Compound; Space group; Functional; Predicted energy gap [eV]
Na16CaHg7I8Br24; Cm; ML-HSEsol; 3.06